Compound	Space group	System	Method	Remark	Result
Rh	Fm-3m	dilute Mg solute	ML-DFT (r2SCAN)	-	heat of solution from its element -0.83 eV
Na35Sc6Ni8Ag9	C2	-	ML-DFT (r2SCAN)	-	plasma frequency 2.25 eV
SrZn2O3	P1	-	ML-DFT (r2SCAN)	-	mean electron effective mass 0.34 m_e
film of Nb(110) on MgWO4(010)	-	-	ML-r2SCAN+rVV10 with HSE06 band edges	-	electron barrier 0.51 eV
amorphous Nb63B37 oxide	-	-	ML-r2SCAN+rVV10	a learned potential made the glass	Young's modulus 57 GPa
CaCo2As2	P4/nmm	(101) surface	ML-DFT (r2SCAN)	-	surface energy 1.00 J/m2
MoRe on amorphous SiO2	-	-	ML-DFT (r2SCAN)	a learned potential made the glass	unrelaxed work of separation 1.76 J/m²
tetragonal CaHBr(001) grown on YbBO3(100) [Cmcm]	-	-	ML-r2SCAN+rVV10	this method failed a lab check	work of separation 0.43 J/m²
Li2PtTeS6	R3	-	ML-DFT (r2SCAN)	-	formation energy -0.55 eV/atom
CoScO2	R-3m	-	ML-r2SCAN, quasi-harmonic to first order	-	mean linear thermal expansion at 300 K by r2SCAN 6.0 10⁻⁶/K
NaHf2V5Se12	Cm	at a temperature of 300 K	ML-DFT (r2SCAN)	-	isotopically pure lattice thermal conductivity 1.68 W/(m K)
film of Ga(010) on Y2Si2O7(110)	-	-	ML-r2SCAN+rVV10 with HSE06 band edges	-	electron barrier 2.38 eV
Re6OsIr(111) slab	Pmm2	-	ML-DFT (r2SCAN)	-	surface energy 3.44 J/m2
ZnIrTaO6(110) slab	P42nm	-	ML-DFT (r2SCAN)	-	ionization energy 6.50 eV
junction between β-Al0.75In0.25GaO3 and β-Al0.5Ga1.5O3, pseudomorphic on β-In0.25Ga1.75O3(−201)	-	-	an ML model of a dielectric-dependent hybrid with spin–orbit coupling	this method failed a lab check	electron barrier from the first layer into the second -0.23 eV
amorphous SiO2/HfO2 with an oxide layer of 50% Rb and 50% Ta	-	-	ML-DFT (r2SCAN)	a learned potential made the glass; this method failed a lab check; the HfO2 is largely crystalline	threshold shift -1.183 V
LiNbO3	Fd-3m	-	ML-r2SCANh	-	electronic permittivity 4.27
Ni3CoSe2O2	Cmm2	-	ML-DFT (r2SCAN)	-	plasma frequency 2.12 eV
Ba3PdAs2	R-3m	-	ML-DFT (r2SCAN)	-	mean electron effective mass 0.53 m_e
amorphous silicon-selenium (49 at.% Si and 51 at.% Se)	-	-	an ML model of a learned potential	-	density 3.20 g/cm³
Zn2HfO4	I-42m	at a temperature of 300 K	ML-DFT (r2SCAN)	-	isotopically pure lattice thermal conductivity 14.5 W/(m K)
amorphous Si77Na16Ca7 oxide	-	-	ML-r2SCAN with HSE06's shift	a learned potential made the glass; this method failed a lab check	estimated Tauc gap 6.63 eV
amorphous Ti56Zr23Si21 oxide	-	-	ML-r2SCAN with HSE06's shift	a learned potential made the glass; this method failed a lab check	estimated Tauc gap 4.25 eV
Sn15VTe16(211) slab	Im-3m	-	ML-r2SCAN+rVV10	-	work function 4.32 eV
NaBrO4·F2O	C2/c	-	ML-DFT (r2SCAN)	-	hole mass 13.1 m_e
Ni3Rh(100) slab	I4/mmm	-	ML-DFT (r2SCAN)	-	surface energy 2.35 J/m2
SrCa2Sb2(10-11) slab	P-3m1	from the bulk band edges	ML-hybrid DFT (HSE06)	-	ionization energy 3.69 eV
K2SrBr4	C2/m	-	ML-r2SCAN+rVV10	-	mean electron effective mass 0.42 m_e
NiV2(PO4)3	C2	-	ML-r2SCAN+U and HSE06	-	electronic permittivity 3.57
CaBr2	Pnma	-	ML-r2SCAN+rVV10	-	bulk modulus 22.4 GPa
Cu2CdSnSe2S2	Fmm2	Sn vacancy	ML-r2SCAN with HSE06 band edges	further charges may be stable	transition level above valence band (+1/0) 0.60 eV
O-terminated diamond(001) with a LaIr5 overlayer	-	-	ML-DFT (r2SCAN)	-	interface energy -2.41 J/m²